Rough figures, taken from calculations and perturbed at random

alpha-Al2O3, defect pair of substitutional Hf on the Al site and substitutional C on the O site / approximate HSE06 (remark: C_O–Hf_Al(+7) may not be converged; C_O–Hf_Al(+5) may not be converged; the host may rearrange around C_O–Hf_Al(+5); the host may rearrange around C_O–Hf_Al(+7)) / trap level E_t − E_v (+7/+5): 0.8 eV
diamond cubic Si (Fd-3m), Al on Si's site next to interstitial Cr / approximate HSE06 / E_b (neutral pair from neutral constituents, energy cost of separating the pair): 1.8 eV
beta-Ga2O3 (C2/m), defect pair of substitutional Zn on the Ga site and substitutional Fe on the Ga site / approximate HSE06 / E_b ((Fe_Ga-Zn_Ga)⁰ formed from Fe_Ga⁰ + Zn_Ga⁰, energy cost of separating the pair): 0.21 eV
In1 P1, defect pair of an In-site vacancy and substitutional S on the P site / approximate HSE06 (remark: S_P–v_In can rearrange into a lower defect; v_In can rearrange into a lower defect) / E_b ((S_P-V_In)⁻² formed from S_P⁺¹ + V_In⁻³, energy cost of separating the pair): 0.97 eV
wurtzite GaN (P63mc), Li on Ga's site next to P on N's site / approximate HSE06 (remark: Li_Ga–P_N can rearrange into a lower defect) / E_b ((Li_Ga-P_N)⁻¹ formed from Li_Ga⁻¹ + P_N⁰, energy cost of separating the pair): 1.19 eV
Ge, defect pair of a substitutional As impurity and a substitutional As impurity / approximate HSE06 / E_b (E_F = E_v + E_g/2, energy cost of separating the pair): -0.46 eV
zincblende BN, defect pair of interstitial H and substitutional C on the B site / approximate HSE06 / E_b (p-type limit, E_F = E_v, energy cost of separating the pair): -0.67 eV
Hf1 O4 Zr1 (Pc), Ga_i migration, ordered ferroelectric, +1 charge state / approximate r2SCAN / migration energy along [1 0 0]: 1.92 eV